Hf3InPd (P21/m) by ML-r²SCAN => absorption cross section per unit volume of a small sphere in water from 400 to 700 nm 15.1 μm²/μm³
Cr10Sn2Y6Zn5Zr (Pm) by ML-r²SCAN => largest intraband plasma frequency 2.15 eV
CdBe4SSe4 (Cc), Te on Se's site by ML-r2SCAN+rVV10, against HSE06's band edges => deepest defect transition level, from the nearer of the VBM and CBM 0.55 eV
Ag5InSc6 (P1) by ML-r²SCAN => reflectance at a wavelength of 633 nm 45.0 %